Machine-learning estimates, not calculations

P$\bar{3}$m1 Ti$_{2}$O (0001) on Im$\bar{3}$m W (111)
functional: surrogate r2SCAN+rVV10
work of separation W$_{sep}$: 5.6 J m-2

I4/mmm Pt$_{2}$Si (101) on P6$_{3}$/mcm Ti$_{5}$Si$_{3}$ (10$\bar{1}$1)
functional: surrogate r2SCAN+rVV10
work of separation W$_{sep}$: 3.66 J m-2

P$\bar{6}$2m TaN (10$\bar{1}$0) on Fd$\bar{3}$m LuIr$_{2}$ (110)
functional: surrogate r2SCAN+rVV10
work of separation W$_{sep}$: 4.05 J m-2

Pnma Pt2Ge3(100) on I4/mmm MoSi2(110)
functional: surrogate r2SCAN+rVV10
work of separation W$_{sep}$: 2.97 J m-2

P4/mmm CoPt (101) on P$\bar{3}$m1 Pd$_{3}$P$_{2}$S$_{8}$ (0001)
functional: surrogate r2SCAN+rVV10
remark: this method failed a lab check: work of separation
work of separation W$_{sep}$: 1.15 J m-2

Fd$\bar{3}$m LaPt$_{2}$ (111) on P$\bar{3}$m1 Ta$_{2}$C (01$\bar{1}$1)
functional: surrogate r2SCAN+rVV10
work of separation W$_{sep}$: 2.98 J m-2

Fm-3m ZrB12(111) on C2/m NbSb2(001)
functional: surrogate r2SCAN+rVV10
work of separation W$_{sep}$: 4.12 J m-2

Pm-3m BaSnO3(100) on R-3m CuAlO2(01-12)
functional: surrogate r2SCAN+rVV10
work of separation W$_{sep}$: 1.95 J m-2